Predictions of a model fitted to DFT for known or invented materials (not first-principles results)

CaAl2O4 in P21/m, Li on Ca's site by ML-DD-RSH-CAM (remark: further charges may be stable) → E(0/-) - E_VBM 2.0 eV
monoclinic Ga6In3O21Y5 in Cm, monoclinic by ML-G0W0 with spin-orbit coupling → estimated band gap Eg 4.7 eV
monoclinic F4GeOU in C2/m, monoclinic by ML-r2SCAN+rVV10 → electron band mass 23 mₑ
BiSr/a-HfSiO4 gate stack by ML-DFT (r2SCAN) (remark: a learned potential made the glass) → W_sep (unrelaxed) 1.5 J/m2
antiperovskite AlCCe3, (221) surface plane by ML-DFT (r2SCAN) → surface energy 1.1 J/m2
monoclinic In6Se7 in P2_1/m, monoclinic, F-on-Se substitution by ML-r2SCAN+rVV10 with HSE06 band edges (remark: further charges may be stable) → E(+/0) - E_VBM 0.3 eV
tetragonal NbO12RuSr2Ti15 in P4/mmm, tetragonal, (111) surface plane by an ML model of the study of adsorption in HSE06+D4 (starting from r2SCAN's structures) → Cl adsorption energy (HSE06+D4) -3.0 eV
In0.75Al0.25As0.3125P0.125Sb0.5625/Hg0.3125Mg0.6875Se0.25Te0.75 on Zn0.3125Mg0.6875Te(001) by ML-HSE06+SOC (remark: this method failed a lab check) → barrier height for holes going from In0.75Al0.25As0.3125P0.125Sb0.5625 to Hg0.3125Mg0.6875Se0.25Te0.75 0.8 eV
Sc5Se6S2 in P4332 by ML-DFT (r2SCAN) → estimated band gap Eg 0.0 eV
orthorhombic Ba2Co3Se3TaTe5Zn in Cmc2_1, orthorhombic by ML-hybrid DFT (HSE06) → estimated band gap Eg 1.5 eV
non-crystalline Si0.82Ba0.18OxNy (N/(N+O) = 0.38) by ML-r2SCAN+rVV10 (remark: a learned potential made the glass) → modulus of elasticity 95 GPa
Ta/ZnO(0001) Schottky junction by ML-r2SCAN with HSE06 band edges (remark: this method failed a lab check) → Schottky barrier Φn -0.5 eV
orthorhombic Al2GeS4 in Pnma, orthorhombic, S-on-Al antisite, in the growth that favours it most by ML-r2SCAN with HSE06 band edges (remark: further charges may be stable) → formation energy for EF in the middle of the band gap 2.6 eV
bilayer PtTeSe by ML-r2SCAN+rVV10 (remark: this method failed a lab check) → work of adhesion (Wad) 0.39 J/m2
non-crystalline Si0.89B0.11OxNy (N/(N+O) = 0.5) by ML-r2SCAN with HSE06's shift (remark: a learned potential made the glass; this method failed a lab check) → estimated Tauc optical gap 5.0 eV
non-crystalline H31K69 (ρ = 1.620 g/cm³) by ML-r2SCAN+rVV10 (remark: a learned potential made the glass) → formation energy E_f -0.4 eV per atom
La3CuGe2 in Pnma by ML-DFT (r2SCAN) → heat of formation -0.8 eV per atom
orthorhombic O4RhTa in Pmn2_1, orthorhombic by ML-r2SCAN+rVV10 → heat of formation -2.2 eV per atom
monoclinic Co12Ge5Sn10Zn3 in Cc, monoclinic, (010) surface plane by ML-DFT (r2SCAN) → WF 4.5 eV
Ba2ZrVO6 in P21/c by ML-hybrid DFT (HSE06) → optical permittivity ε_opt 4.9
orthorhombic Ga3Ru2Y3 in Cmcm, orthorhombic by ML-DFT (r2SCAN) → compression modulus 96 GPa
tetragonal BeNb2 in I4/mmm, tetragonal by ML-DFT (r2SCAN) → unscreened plasma frequency 5.7 eV
orthorhombic CCo2SnTh in Cmcm, orthorhombic by ML-DFT (r2SCAN) → G-modulus 62 GPa
hexagonal BO9Tb3W in P6_3, hexagonal, temperature: 300 by ML-DFT (r2SCAN) → isotopically pure average lattice thermal conductivity at 300 K (r2SCAN, BTE) 2.8 W/(m K)
La3Ga5O12 in Ia-3d, Gd on La's site by an ML model of the study of a defect (r2SCAN, against HSE06's band edges, with one trapped carrier's self-interaction removed) (remark: further charges may be stable) → defect formation energy E_f (EF at midgap, most favorable chemical potentials) -0.2 eV
trigonal B4Sn2Zr3 in P-3m1, trigonal by ML-DFT-PBEsol → electron-phonon resistivity at 300 K 18 uOhm cm
orthorhombic Co10FeInPt in Amm2, orthorhombic by ML-DFT (r2SCAN) (remark: without LO-TO splitting) → top zone-centre optical mode 296 cm⁻¹
tetragonal Ga7Ir2La in I4/mmm, tetragonal by ML-DFT (r2SCAN) → unscreened plasma frequency 5.0 eV
monolayer MoTe2 in contact with Td-WTe2 by ML-r2SCAN+rVV10 → Wad (unrelaxed) 0.3 J/m2
monoclinic Ca3O6V in Cm, monoclinic by ML-hybrid DFT (HSE06) → heat of formation -2.7 eV per atom
PaO3 in P21/c by ML-r2SCAN and r2SCAN+rVV10 → static dielectric constant κ 22
Cd(0001)/Sr-ended SrMoO3(001) stack by ML-r2SCAN+rVV10 (remark: this method failed a lab check) → separation work 0.9 J/m2